Formula & Symmetry & Case & Method & Result \\
\hline
Al1 Ga3 Zr3 & P31m, trigonal & (0001) facet & ML-DFT-r2SCAN & meta-GGA (r2SCAN) adsorption energy for *S -2.9 eV \\
Nb4 S8 Sc1 & P63/mmc, hexagonal & (20-21) facet & ML-RPBE & ΔE_CO* (RPBE) -1.2 eV \\
Al3 Rh2 Ti1 & P4/mmm, tetragonal & (103) facet & ML-DFT-r2SCAN & meta-GGA (r2SCAN) adsorption energy for *N -2.3 eV \\
Co4 Fe1 Zn3 & Pm, monoclinic & (11-2) facet & ML-RPBE & ΔE_CO* (RPBE) -1.5 eV \\